Machine-learning estimates, not calculations

We ran ML-predicted DFT-r2SCAN on diffusion of interstitial phosphorus in anatase TiO2 in I4_1/amd (charge state +3) and found that its migration barrier is 1.73 eV.
We ran ML-predicted DFT-HSE06 on the complex formed by cadmium at the gallium position and oxygen in an interstitial position in wurtzite GaN in P6_3mc and found that its binding energy (positive if they attract) (Cd_Ga(0) + O_i(+1) → Cd_Ga–O_i(+1)) is 0.71 eV.